These calculated values have been blurred a little, so none is exact

With approximate HSE06 hybrid DFT, we obtain for C_i-Al_Si in 4H-SiC an association energy (Al_Si (q = -1) + C_i (q = -1) ⇌ (Al_Si-C_i) (q = -2), > 0 is attractive) of -0.14 eV. Calculations on N_O-Ga_Mg in Mg1 O1 [Fm-3m] with approximate HSE06 hybrid DFT yield an association energy (Ga_Mg (q = +1) + N_O (q = -1) ⇌ (Ga_Mg-N_O) (q = 0), > 0 is attractive) of 1.49 eV. Calculations on N_S-C_S in 2H-MoS2 with approximate HSE06 hybrid DFT yield an association energy (Fermi level at the conduction band minimum, > 0 is attractive) of -0.09 eV. With approximate HSE06 hybrid DFT, we obtain for Be_B-As_B in zincblende BAs an association energy (neutral pair from neutral constituents, > 0 is attractive) of 1.9 eV. Calculations on Sr_Hf-La_Zr in ordered Hf0.5Zr0.5O2 [Pc] (ordered alloy phase) with approximate HSE06 hybrid DFT (remark: the host may rearrange around La_Zr–Sr_Hf(+1); the host may rearrange around Sr_Hf(+1)) yield an association energy (La_Zr (q = 0) + Sr_Hf (q = +1) ⇌ (La_Zr-Sr_Hf) (q = +1), > 0 is attractive) of 0.32 eV. With approximate HSE06 hybrid DFT, we obtain for C_Ga-B_Ga in wurtzite GaN [P63mc] an association energy (Fermi level in the middle of the gap, > 0 is attractive) of 0.76 eV. With approximate HSE06 hybrid DFT, we obtain for S on Si's site next to interstitial C in diamond cubic Si [Fd-3m] (remark: S_Si–C_i(0) can rearrange into a lower defect; S_Si–C_i(0) has rearranged away from the named sites; S_Si–C_i can rearrange into a lower defect) an association energy (S_Si (q = 0) + C_i (q = 0) ⇌ (S_Si-C_i) (q = 0), > 0 is attractive) of 2.34 eV. With approximate HSE06 hybrid DFT, we obtain for N_B-Be_B in h-BN [P63/mmc] an association energy (Fermi level in the middle of the gap, > 0 is attractive) of 0.49 eV. With approximate HSE06 hybrid DFT, we obtain for Y_Ti-F_O in anatase TiO2 an association energy (neutral pair from neutral constituents, > 0 is attractive) of 3.42 eV. Calculations on V_Zr-P_Si in O4 Si1 Zr1 [I41/amd] with approximate HSE06 hybrid DFT (remark: P_Si–v_Zr can rearrange into a lower defect; some electrons of P_Si(-3) may be the host's own; v_Zr(-4) may not be converged) yield an association energy (Fermi level at the host's own trapped electron's level, > 0 is attractive) of -0.36 eV. With approximate HSE06 hybrid DFT, we obtain for O_i-N_Ge in Ge-I an association energy (N_Ge (q = -1) + O_i (q = 0) ⇌ (N_Ge-O_i) (q = -1), > 0 is attractive) of 1.6 eV. Calculations on O_C-Be_C in cubic diamond (C) with approximate HSE06 hybrid DFT yield an association energy (neutral pair from neutral constituents, > 0 is attractive) of 6.2 eV. With approximate HSE06 hybrid DFT, we obtain for V_Cu-Zn_Cu in Cu2 O1 [Pn-3m] an association energy (Fermi level in the middle of the gap, > 0 is attractive) of 1.32 eV. Calculations on Mg_In-Hf_In in bixbyite In2O3 with approximate HSE06 hybrid DFT yield an association energy (Hf_In (q = +1) + Mg_In (q = 0) ⇌ (Hf_In-Mg_In) (q = +1), > 0 is attractive) of -0.27 eV. With approximate HSE06 hybrid DFT, we obtain for Y on Hf's site next to Y on Hf's site in HfO2 [Pca21] an association energy (Y_Hf (q = 0) + Y_Hf (q = 0) ⇌ (Y_Hf-Y_Hf) (q = 0), > 0 is attractive) of 0.72 eV. With approximate HSE06 hybrid DFT, we obtain for Al_Ga-Al_Ga in Ga1 In1 O4 Zn1 [P2/m] (ordered alloy phase) an association energy (neutral pair from neutral constituents, > 0 is attractive) of -0.12 eV. Calculations on H_i-Al_Sc in cubic Sc2O3 with approximate HSE06 hybrid DFT yield an association energy (Al_Sc (q = 0) + H_i (q = +1) ⇌ (Al_Sc-H_i) (q = +1), > 0 is attractive) of 0.03 eV. With approximate HSE06 hybrid DFT, we obtain for N_O-F_O in A-type La2O3 (remark: a level of F_O(0) may be missing) an association energy (neutral pair from neutral constituents, > 0 is attractive) of 3.42 eV. With approximate HSE06 hybrid DFT, we obtain for N on O's site next to interstitial H in θ-Al2O3 [C2/m] an association energy (N_O (q = -1) + H_i (q = +1) ⇌ (N_O-H_i) (q = 0), > 0 is attractive) of 1.74 eV. With approximate HSE06 hybrid DFT, we obtain for N_i-Ge_Al in wurtzite AlN (remark: the host may rearrange around Ge_Al–N_i(-4); Ge_Al–N_i(-4) may not be converged) an association energy (Fermi level at the conduction band minimum, > 0 is attractive) of 0.13 eV. Calculations on Si on Ga's site next to Ti on Ga's site in beta-Ga2O3 [C2/m] with approximate HSE06 hybrid DFT yield an association energy (Si_Ga (q = +1) + Ti_Ga (q = 0) ⇌ (Si_Ga-Ti_Ga) (q = +1), > 0 is attractive) of 0.16 eV. With approximate HSE06 hybrid DFT, we obtain for Ti_Zr-La_Zr in monoclinic ZrO2 [P21/c] (remark: the host may rearrange around La_Zr–Ti_Zr(+2); the host may rearrange around La_Zr(+1)) an association energy (La_Zr (q = +1) + Ti_Zr (q = +1) ⇌ (La_Zr-Ti_Zr) (q = +2), > 0 is attractive) of 0.42 eV. Calculations on V_O-C_O in α-quartz SiO2 [P3221] with approximate HSE06 hybrid DFT (remark: C_O–v_O(0) has rearranged away from the named sites) yield an association energy (Fermi level in the middle of the gap, > 0 is attractive) of 1.08 eV. Calculations on O_S-N_S in tungstenite (WS2) [P63/mmc] with approximate HSE06 hybrid DFT yield an association energy (N_S (q = -1) + O_S (q = 0) ⇌ (N_S-O_S) (q = -1), > 0 is attractive) of 0.06 eV. Calculations on Be on Ga's site next to Be on Ga's site in zinc-blende GaAs [F-43m] with approximate HSE06 hybrid DFT yield an association energy (Fermi level at the valence band maximum, > 0 is attractive) of -0.2 eV. Calculations on V_In-C_P in zincblende InP [F-43m] with approximate HSE06 hybrid DFT (remark: C_P–v_In(+1) can rearrange into a lower defect; C_P–v_In can rearrange into a lower defect; v_In(0) can rearrange into a lower defect; the host may rearrange around v_In(0); v_In can rearrange into a lower defect) yield an association energy (C_P (q = -1) + V_In (q = 0) + 2 h⁺ ⇌ (C_P-V_In) (q = +1), > 0 is attractive) of 2.3 eV. With approximate HSE06 hybrid DFT, we obtain for Y_Hf-P_Si in hafnon (HfSiO4) an association energy (P_Si (q = +1) + Y_Hf (q = -1) ⇌ (P_Si-Y_Hf) (q = 0), > 0 is attractive) of -0.03 eV.